Task: estimate the ML-r2SCAN+U result for GaCuSn2O6 in P4/mmm.
Answer: ε_2^inter(0.75 eV) 1.1

Q: What does ML-r²SCAN give for Ga3Co5Ge2 in I4mm?
A: The C_abs/V of a small sphere in water (700–1350 nm) is 5.7 μm²/μm³.